Properties predicted by machine learning for possibly hypothetical materials (not simulated directly)

ML-r2SCAN meta-GGA gives YIr2GaAs (P4/nmm) a bulk modulus B of 170 GPa.
ML-r2SCAN with HSE06 band edges predicts that copper incorporated on the germanium sublattice (CuGe) in Ag2 Ge1 S3 (Cmc21) (remark: further charges may be stable) has an acceptor level (0/-) above E_v of 0.76 eV.
ML-r2SCAN meta-GGA predicts that CaCu2P2S6 (P-1) has an effective mass of a hole (m*_h) of 2.14 mₑ.
ML-r2SCAN meta-GGA predicts that Cu2 Mg4 Pd1 (R-3m) has a bulk modulus B of 69 GPa.
ML-r2SCAN meta-GGA gives Ge1 Rh2 Te1 Zr2 (P-4m2) (remark: without LO-TO splitting) a top zone-centre optical mode of 234 cm⁻¹.
ML-HSE06 on a learned potential's paths predicts that diffusion of interstitial magnesium in Mg2 O4 Si1 (Pnma) (ion charge: 2, path: the easiest) has a migration barrier of 1.10 eV.
ML-r2SCAN meta-GGA gives the ordered Na0.5Li0.5ScSe2 (01-18) surface (R-3m) an IP of 5.42 eV.
ML-r2SCAN+rVV10 predicts that the (001) surface of SnSe (P4/nmm) (from the bulk band edges) has an IP of 4.24 eV.
ML-r2SCAN+rVV10 predicts that As2 Pt1 Se6 (R3) has a ΔE_f of -0.14 eV per atom.
ML-HSE06 hybrid DFT gives Cs11InNb4Te4S12 (P1) a predicted VBM–CBM gap of 2.31 eV.
ML-r2SCAN meta-GGA gives Dy3 Ga4 (Immm) an electron-phonon resistivity at 300 K of 53 μΩ cm.
ML-r2SCAN meta-GGA predicts that a neutral nitrogen vacancy (VN) in N1 Nb2 Se2 (R-3m) (N-rich conditions) has a formation enthalpy of 3.07 eV.